Surrogate-model predictions

compound & space group & system & method & remark & result \\
\hline
4H-SiC & - & interstitial C beside Lu replacing a C atom & ML-estimated HSE06 & shallow levels aren't counted & -1/-2 level, VBM-referenced 3.12 eV \\
zinc-blende InP & F-43m & S substituting for P adjacent to Ge on the In sublattice & estimated HSE06 & - & binding energy associated with Ge_In(+1) + S_P(+1) + 2 e⁻ → Ge_In–S_P(0) -0.26 eV \\
monoclinic HfO2 & P21/c & single Be atom replacing Hf with Sr substituting for Hf as its nearest neighbour & ML-estimated HSE06 & - & binding energy at E_F = the host's own trapped hole's level 1.07 eV \\
Si-I & - & Cr atom at an interstitial site paired with a Mn atom at an interstitial site & ML-predicted HSE06 & - & charge-conserving binding energy for Cr_i(+1) + Mn_i(0) → Cr_i–Mn_i(+1) 0.94 eV \\
wurtzite ZnO & - & Si on Zn's site next to interstitial C & ML-predicted HSE06 & shallow levels aren't counted & energy of the +2/+1 transition above the valence band top 2.46 eV \\
wurtzite AlN & - & W-on-Al substitution as a nearest neighbour of C at a site normally held by N & estimated HSE06 & - & binding energy of the complex formed via C_N(-1) + W_Al(0) → C_N–W_Al(-1) 0.58 eV \\
β-Si3N4 & - & Ba_Si substitution paired with Zn substituting for Si & ML-estimated HSE06 & - & binding energy of the +2 complex 1.52 eV \\
α-Al2O3 & R-3c & Cu substituting for Al directly beside one Zr atom in place of a host Al atom & ML-predicted HSE06 & - & equilibrium binding energy at the conduction band's bottom -0.13 eV \\